Machine-learning estimates, not calculations

Crystal; Theory; Remark; Work of separation [J m⁻²]
AuSn(101̄0) grown on Xe(111); ML-predicted r²SCAN+rVV10; this method failed a lab check: work of separation; 0.18
P63/mmc Li3As(0001) on Pnma Sn2S3(001); ML-predicted r²SCAN+rVV10; -; 0.62